{"compound": "Nb3 Ni3 Se10 Ti2", "space_group": "C2/m", "method": "ML-r2SCAN+rVV10", "plasma frequency [eV]": 1.5}
{"compound": "MgS", "space_group": "Fm-3m", "system": "interstitial Al, in the growth that favours it most", "method": "ML-r2SCAN with HSE06 band edges", "remark": "further charges may be stable", "formation energy (E_F = E_g/2) [eV]": 2.7}
{"compound": "Ti8MnZnP4", "space_group": "R3m", "method": "ML-r²SCAN", "plasma frequency [eV]": 1.8}
{"compound": "Ca1 Ga4", "space_group": "Pnma", "method": "ML-PBEsol + SOC", "bulk resistivity at room temperature [uOhm cm]": 39}
{"compound": "RuTa gate electrode on amorphous SiO2", "method": "ML-r²SCAN", "remark": "a learned potential made the glass", "unrelaxed W_ad [J/m^2]": 1.7}
{"compound": "amorphous SiO2/HfO2 with a mixed-oxide dipole layer (50% La, 50% Tm)", "method": "ML-r²SCAN", "remark": "a learned potential made the glass; this method failed a lab check; the HfO2 is largely crystalline", "ΔVt [V]": -0.46}
{"compound": "Be1 Cs1 O4 P1", "space_group": "Pnma", "method": "ML-r²SCAN", "ε_s": 7}
{"compound": "NaSmSe2", "space_group": "R-3m", "system": "(01-12) surface", "method": "ML-r²SCAN", "remark": "4f levels left out", "ionization potential (IP) [eV]": 5.5}
{"compound": "a-Zr-B-Cr (20 at.% B and 7 at.% Cr, balance Zr)", "method": "ML-r²SCAN", "remark": "a learned potential made the glass", "formation energy [eV/atom]": -0.1}
{"compound": "Gd3 Lu3 O12 Sc1 Tl1", "space_group": "C2/m", "method": "ML-r²SCAN", "m_e* [m_e]": 0.7}
{"compound": "NaSbO3/SrHfxSn1−xO3 (x = 0.75) interface on BiAlO3(001)", "method": "an ML model of a dielectric-dependent hybrid + SOC", "remark": "this method failed a lab check", "conduction-band edge of SrHf0.75Sn0.25O3 above that of NaSbO3 [eV]": 3.3}
{"compound": "Al1 F16 H4 K1", "space_group": "Pmmn", "method": "ML-HSE", "predicted band gap E_g [eV]": 5.3}